{"compound": "Ca2SrK3H9", "space_group": "P-3m1", "method": "ML-r²SCAN", "c-axis hole mass mh,c [mₑ]": 3.9}
{"compound": "KBe4TlF10", "space_group": "P63mc", "method": "ML-r²SCAN", "c-axis hole mass mh,c [mₑ]": 7.1}
{"compound": "Ca2YNbO6", "space_group": "P21/c", "method": "ML-r²SCAN", "c-axis hole mass mh,c [mₑ]": 4.4}
{"compound": "Lu2VO5", "space_group": "P212121", "method": "ML-r2SCAN+U", "c-axis hole mass mh,c [mₑ]": 12.0}
{"compound": "VO5Sb", "space_group": "P4/n", "method": "ML-r²SCAN", "c-axis hole mass mh,c [mₑ]": 3.0}
{"compound": "MnCs3N5", "space_group": "I4/mcm", "method": "ML-r2SCAN+U+rVV10", "c-axis hole mass mh,c [mₑ]": 2.79}
{"compound": "Ba2Y3AlAg4Se11", "space_group": "P-1", "method": "ML-r2SCAN+rVV10", "c-axis hole mass mh,c [mₑ]": 1.01}
{"compound": "C3Li3F3N4", "space_group": "P2_1/c", "method": "ML-r2SCAN+rVV10", "c-axis hole mass mh,c [mₑ]": 6.1}
{"compound": "MnMg4O5", "space_group": "I-4", "method": "ML-r2SCAN+rVV10", "c-axis hole mass mh,c [mₑ]": 8.4}
{"compound": "Rh2AlY2F15", "space_group": "R-3c", "method": "ML-r²SCAN", "c-axis hole mass mh,c [mₑ]": 16.7}
{"compound": "RbNaPdCl4", "space_group": "Pmmm", "method": "ML-r2SCAN+rVV10", "c-axis hole mass mh,c [mₑ]": 6.5}
{"compound": "Ag2Ca7Ba2Cl20", "space_group": "Fmm2", "method": "ML-r²SCAN", "c-axis hole mass mh,c [mₑ]": 8.6}
{"compound": "MoInAuS4", "space_group": "P2_1", "method": "ML-r2SCAN+rVV10", "c-axis hole mass mh,c [mₑ]": 1.68}
{"compound": "Li2FrCs3H6", "space_group": "P-3m1", "method": "ML-r²SCAN", "c-axis hole mass mh,c [mₑ]": 1.50}
{"compound": "BiNa2Sr2SbO", "space_group": "I4mm", "method": "ML-r2SCAN+rVV10", "c-axis hole mass mh,c [mₑ]": 3.6}
{"compound": "Ag2Sc5Sr5K3Cl30", "space_group": "P-31c", "method": "ML-r2SCAN+rVV10", "c-axis hole mass mh,c [mₑ]": 13.3}
{"compound": "Zn(C2NF3)2(AgF6)2", "space_group": "P3", "method": "ML-r2SCAN+rVV10", "c-axis hole mass mh,c [mₑ]": 19.0}
{"compound": "Y4CsFr3S8I32", "space_group": "P-3m1", "method": "ML-r²SCAN", "c-axis hole mass mh,c [mₑ]": 4.9}
{"compound": "MgK2SiSe4", "space_group": "Cc", "method": "ML-r2SCAN+rVV10", "c-axis hole mass mh,c [mₑ]": 2.26}
{"compound": "MoVKF6", "space_group": "P312", "method": "ML-r2SCAN+U", "c-axis hole mass mh,c [mₑ]": 46}
{"compound": "neodymium chromite", "space_group": "Pnma", "method": "ML-r2SCAN+U", "c-axis hole mass mh,c [mₑ]": 5.4}
{"compound": "C13H10N4O", "space_group": "C2/c", "method": "ML-r2SCAN+rVV10", "c-axis hole mass mh,c [mₑ]": 3.8}
{"compound": "dicalcium ruthenate", "space_group": "Fdd2", "method": "ML-r²SCAN", "c-axis hole mass mh,c [mₑ]": 4.6}
{"compound": "WO5P", "space_group": "P2_1", "method": "ML-r2SCAN+U", "c-axis hole mass mh,c [mₑ]": 2.17}